| Compound | Space group | System | Theory | Remark | Result |
|---|---|---|---|---|---|
| triclinic PbS2Te2 | P-1, triclinic | I_Te defect | ML-DD-RSH-CAM | further charges may be stable | charge-state transition level (+/0) referenced to the VBM 0.63 eV |
| crystalline WZrN2 on amorphous Al2O3 with 2 O/nm² between them | - | - | ML-r2SCAN meta-GGA | a learned potential made the glass; this method failed a lab check | effective work function (EWF) 4.61 eV |
| amorphous C17Sb18Te57Se8 | - | - | ML-HSE06 hybrid DFT | a learned potential made the glass | estimated band gap excluding tail states 1.42 eV |
| Sr2YBiSe5 | Cm | - | ML-r2SCAN meta-GGA | - | ε∞ (r2SCAN) 7.34 |
| amorphous Ga37Ge25Se38 | - | - | ML-r²SCAN+rVV10 | a learned potential made the glass | tensile modulus 59 GPa |
| amorphous SiO2/HfO2 interface modified by an oxide layer of 75 at.% Ti and 25 at.% Tl on a cation basis | - | - | ML-r2SCAN meta-GGA | a learned potential made the glass; this method failed a lab check; the HfO2 is largely crystalline | threshold voltage shift ΔVth -0.349 V |
| monoclinic Tl2CrCl4 | P2_1/c, monoclinic | - | ML-HSE06 hybrid DFT | - | ion-clamped dielectric constant 3.83 |
| ML GeS/Ca2N interface | - | - | ML-r²SCAN+rVV10 | - | work of separation without relaxation 2.28 J m⁻² |
| rhombohedral K2CoTe3O12 | R-3m, rhombohedral | - | ML-r2SCAN meta-GGA | - | intraband plasma frequency 0.99 eV |
| BaHf0.75Ti0.25O3/SrZrO3 heterostructure, (001) orientation, at the in-plane lattice constant of La0.5Bi0.5In0.5Lu0.5O3 | - | - | an ML model of a dielectric-dependent hybrid with spin–orbit coupling | this method failed a lab check | hole barrier from BaHf0.75Ti0.25O3 into SrZrO3 0.31 eV |
| ML GaTe/CoSi2 (111) interface | - | - | ML-r²SCAN+rVV10 with HSE06 band edges | this method failed a lab check | φBn 1.27 eV |
| Pm-3m Ti3AlN(100) on Amm2 La4O4Se3(010) | - | - | ML-r²SCAN+rVV10 with HSE06 band edges | this method failed a lab check | φBn 0.39 eV |
| SiPt2 | Fd-3m | - | ML-r2SCAN meta-GGA | - | bulk modulus B 220 GPa |
| Pm-3m TmIn3(110) on Pca21 ZrO2(100) | - | - | ML-r²SCAN+rVV10 | this method failed a lab check | work of separation (WoS) 1.57 J m⁻² |
| triclinic YHfZr2N4 | P1, triclinic | - | ML-r2SCAN meta-GGA | - | shear elastic modulus 158 GPa |
| triclinic CeTi11O24 | P1, triclinic | - | ML-r2SCAN meta-GGA | - | shear elastic modulus 65 GPa |
| (100) tetragonal TaGa2Zn surface | P4/mmm, tetragonal | - | ML-r2SCAN meta-GGA | - | electron work function 4.28 eV |
| amorphous Se67B33 | - | - | ML-r²SCAN+rVV10 | a learned potential made the glass | tensile modulus 19.2 GPa |
| apatite-type Ba2La3Si3O12F | - | - | ML-r2SCAN meta-GGA | - | shear elastic modulus 47.5 GPa |
| tetragonal AlRuSbO6 | P4_2nm, tetragonal | - | ML-r2SCAN meta-GGA | - | valence-band hole effective mass 3.3 m_e |
| (100) monoclinic KCrP2O7 surface | P2_1/c, monoclinic | from the bulk band edges | ML-r²SCAN+U | - | ionization potential (IP) 6.87 eV |
| Nb3Hf electrode on Al2O3 | - | - | ML-r2SCAN meta-GGA | a learned potential made the glass | ideal work of separation with unrelaxed surfaces 3.20 J m⁻² |
| orthorhombic CoBi2MoO8 | C222_1, orthorhombic | - | ML-G0W0 with spin-orbit coupling | - | estimated band gap 0.60 eV |
| FeTaS | P21/c | (010) surface, from the bulk band edges | ML-HSE06 hybrid DFT | - | ionization potential (IP) 4.94 eV |
| Cr3Si (110) on a GaP (110) substrate | - | - | ML-r²SCAN+rVV10 | this method failed a lab check | work of separation (WoS) 3.53 J m⁻² |
| monoclinic TlFeCl4 | P2_1/m, monoclinic | - | ML-r²SCAN+U+rVV10 | - | electron effective mass m* 31 m_e |
| CaHfAs2 | R-3m | (11-23) surface | ML-r2SCAN meta-GGA | - | surface energy per unit area 0.84 J m⁻² |
| ZnMnO2 | P21/c | (100) surface | ML-r2SCAN meta-GGA | - | ionization potential (IP) 4.33 eV |
| trigonal Cs2SrTe2 | P-3m1, trigonal | Sb_Te defect | an ML model of the study of a defect (r²SCAN, against HSE06's band edges) | further charges may be stable | formation energy of the defect with the Fermi level at mid-gap, under growth conditions that favour it 0.73 eV |
| tetragonal La2Ga3Al5 | P-4m2, tetragonal | - | ML-r2SCAN meta-GGA | - | intraband plasma frequency 4.47 eV |
| (10-12) trigonal YHf2Pd3 surface | P-3m1, trigonal | - | ML-RPBE | - | sulfur adsorption energy calculated with the RPBE functional -2.92 eV |
| fcc Zn | - | La as a dilute alloying solute | ML-r2SCAN meta-GGA | - | enthalpy of solution from the pure element 0.23 eV |